Please note that all values here are machine-learned estimates of the indicated method's results, not actual calculations or measurements. Some random noise has been added.

For a pair made of a sulfur dopant on an oxygen site and an yttrium dopant on a tin site in rutile SnO₂, the surrogate HSE06 binding energy (energy released on pairing) for neutral pair from neutral constituents is 0.06 eV.
Turning to a film of Sn (100) on TiSi (001) with 5.7e14 oxygen atoms per square centimetre at the interface (remark: this method has passed no lab check, and failed one on pairs that react), the surrogate r2SCAN+rVV10 film-substrate work of separation (including relaxation, with the impurity remaining on the surface where it is more stable) amounts to 1.1 J/m².
For the RuAl (110)/NiGe (011) boundary decorated with 10.5 atoms/nm² of sulfur (remark: this method has passed no lab check, and failed one on pairs that react), the work of adhesion (energy per area to part the interface into relaxed surfaces, leaving the impurity where the energy is lower) expected from surrogate r2SCAN+rVV10 is 0.84 J/m².
We report the surrogate r2SCAN impurity-modified work of separation for the Cr (110)-on-SrF2 (111) interface carrying hydrogen impurities at 1.1e15 cm⁻² (remark: not checked against measurements) as about 0.21 J/m².
As for an interstitial nitrogen atom at the interface of a-Ti0.8Zr0.2O2 on Ge (100) (remark: an idealized interface; a learned potential made the glass), the bulk-to-interface segregation energy with surrogate r2SCAN comes out at -2.3 eV.
For an overlayer of Ir (111) on PtCoO2 (11-20) with manganese at 12.1 atoms per nm² at the buried interface (remark: not checked against measurements), the work of separation (relaxed, with the impurity staying on whichever surface gives the lower energy) expected from surrogate r2SCAN is 3.8 J/m².
Property: incremental binding energy (separate cluster and interstitial minus the combined complex, all neutral); system: a single manganese interstitial trapped by the As2V complex in diamond cubic Si (No. 227); surrogate HSE06 value: 3.1 eV.
In the surrogate r2SCAN description of a layer of Bi (0001) on a substrate of MoSi2 (101) with boron at a coverage of 1.50 ML sandwiched between them (remark: not checked against measurements), the work of separation after relaxation is 0.51 J/m².
The table lists the surrogate r2SCAN+rVV10 work of separation (relaxed separated slabs minus the joined interface, per unit area, with the impurity on its preferred side) for a layer of Ta (110) on a substrate of Al-terminated Ti2AlN (0001) with 5.2 atoms/nm² of oxygen sandwiched between them (remark: this method has passed no lab check, and failed one on pairs that react) as 2.45 J/m².
Turning to the C_Si-Ag_Si associate in diamond cubic silicon, the surrogate HSE06 binding energy (positive if they attract) (between neutral defects) amounts to 0.87 eV.
Surrogate r2SCAN+rVV10 predicts the relaxed interfacial work of separation for RuAl (110) on ReB2 (11-20) with an amount of oxygen equivalent to 0.42 ML between them (remark: this method has passed no lab check, and failed one on pairs that react) to be 3.25 J/m².
For the dopant segregation energy for phosphorus at a site normally held by Ge at the Ge (111) face beneath a layer of Pd5B2 (remark: an idealized interface), the surrogate r2SCAN value is about -0.91 eV.
System: antimony substituting for Si at the plane of contact between Mo3Ge and Si (100) (remark: an idealized interface); functional: surrogate r2SCAN; energy of segregation (dopant at the optimal interface site minus dopant in the semiconductor): about -1.2 eV.
The binding energy Eb for neutral pair from neutral constituents (isolated defects minus complex) obtained with surrogate HSE06 for the complex formed by a calcium substitutional and an indium substitutional in α-Ge is about 0.76 eV.
Surrogate HSE06 puts the association energy (energy cost of separating the pair) for neutral pair from neutral constituents for the (Li_{i} + Br_{Ge}) complex in zinc blende SiGe (F-43m, ordered arrangement of the alloy atoms) at 1.10 eV.
With the surrogate HSE06 functional, the binding energy E$_b$ (positive = bound) for neutral pair from neutral constituents for Zn$_{Ca}$-F$_{i}$ in CaF$_2$ (Fm$\bar{3}$m, cubic) works out to 1.4 eV.
With surrogate r2SCAN+rVV10, the relaxed interfacial work of separation for In (101) on Mo-terminated Mo2B (001) with a sheet density of 8.2e14 nitrogen atoms per cm² between them (remark: this method has passed no lab check, and failed one on pairs that react) is 1.3 J/m².
Based on surrogate HSE06, the binding energy (positive if they attract) (between neutral defects) for Cd on Ge's site next to W on Si's site in zinc-blende SiGe (F-43m, an ordered alloy) is estimated at 0.0 eV.
